germanium in No. 9, H in an interstitial position (H_i)
functional: ML-DFT-HSE06
remark: further charges may be stable
(-1/0) defect level above the top of the valence band: 0.53 eV

YOF in P4/nmm, Cu on Y's site
functional: ML-r2SCAN with HSE06 band edges
remark: further charges may be stable
(-1/0) defect level above the top of the valence band: 2.27 eV

MnSc2S4 in No. 12, S-on-Mn antisite (S_Mn)
functional: ML-DFT-HSE06
remark: further charges may be stable
(-1/0) defect level above the top of the valence band: 1.09 eV

SrCaTi2O6 in No. 146, O vacancy defect (v_O)
functional: ML-DFT-HSE06
remark: further charges may be stable
(-1/0) defect level above the top of the valence band: 4.22 eV

Ag2In2Se3S in C2, N on S's site
functional: ML-r2SCAN+rVV10 with HSE06 band edges
remark: further charges may be stable
(-1/0) defect level above the top of the valence band: 0.38 eV

BaSn2O3 in No. 15, In at the Sn position (In_Sn)
functional: ML-r2SCAN with HSE06 band edges
remark: further charges may be stable
(-1/0) defect level above the top of the valence band: 0.56 eV

SnF4 in I4/mmm, In on Sn's site
functional: ML-DFT-HSE06
remark: further charges may be stable
(-1/0) defect level above the top of the valence band: 1.55 eV

CaAl2HfO6 in No. 60, O-on-Al antisite (O_Al)
functional: ML-r2SCAN with HSE06 band edges
remark: further charges may be stable
(-1/0) defect level above the top of the valence band: 2.51 eV

Ca20ScSbP9N7 in No. 15, Sb vacancy defect (v_Sb)
functional: ML-DFT-HSE06
remark: further charges may be stable
(-1/0) defect level above the top of the valence band: 1.72 eV

Zn3BeSe4 in No. 121, Cl at the Se position (Cl_Se)
functional: ML-r2SCAN with HSE06 band edges
remark: further charges may be stable
(-1/0) defect level above the top of the valence band: 2.75 eV

BaLi2SnSeO3 in No. 1, Ba vacancy defect (v_Ba)
functional: ML-r2SCAN+rVV10 with HSE06 band edges
remark: further charges may be stable
(-1/0) defect level above the top of the valence band: 0.83 eV

CdGeAsP in No. 24, Al at the Ge position (Al_Ge)
functional: ML-r2SCAN with HSE06 band edges
remark: further charges may be stable
(-1/0) defect level above the top of the valence band: 0.00 eV

barium orthovanadate in No. 166, H in an interstitial position (H_i)
functional: ML-r2SCAN with HSE06 band edges
remark: further charges may be stable
(-1/0) defect level above the top of the valence band: 4.68 eV

SrBe2N2 in No. 140, N vacancy defect (v_N)
functional: ML-DFT-HSE06
remark: further charges may be stable
(-1/0) defect level above the top of the valence band: 3.49 eV

zirconium nickel tin in No. 216, Ga at the Sn position (Ga_Sn)
functional: ML-DFT-HSE06
remark: further charges may be stable
(-1/0) defect level above the top of the valence band: 0.02 eV

Ac3ScP2N6 in No. 164, P-on-Sc antisite (P_Sc)
functional: ML-DD-RSH-CAM
remark: further charges may be stable
(-1/0) defect level above the top of the valence band: 1.88 eV

Na2HfTeO6 in No. 163, N at the Te position (N_Te)
functional: ML-DFT-HSE06
remark: further charges may be stable
(-1/0) defect level above the top of the valence band: 2.32 eV

Sr3Ga3SbSi2O14 in No. 150, Al at the Si position (Al_Si)
functional: ML-DFT-HSE06
remark: further charges may be stable
(-1/0) defect level above the top of the valence band: 1.20 eV

ZrO2 in P21/c, Gd on Zr's site
functional: ML-DFT-HSE06
remark: further charges may be stable; 4f levels left out
(-1/0) defect level above the top of the valence band: 0.50 eV

NaBiSi2O6 in C2/c, O vacancy
functional: ML-DD-RSH-CAM
remark: further charges may be stable
(-1/0) defect level above the top of the valence band: 5.41 eV

Ge2(CN2)N2 in Pbca, B on N's site
functional: ML-r2SCAN with HSE06 band edges
remark: further charges may be stable
(-1/0) defect level above the top of the valence band: 2.89 eV

ZnAl2SnAs4 in No. 31, Mo at the As position (Mo_As)
functional: ML-DFT-HSE06
remark: further charges may be stable
(-1/0) defect level above the top of the valence band: 0.84 eV

Sr8Al10O5(BO3)12 in No. 2, O self-interstitial (O_i)
functional: ML-DFT-HSE06
remark: further charges may be stable
(-1/0) defect level above the top of the valence band: 2.65 eV

CaZrV2O8 in No. 119, Zn at the Ca position (Zn_Ca)
functional: ML-r2SCAN with HSE06 band edges
remark: further charges may be stable
(-1/0) defect level above the top of the valence band: 4.04 eV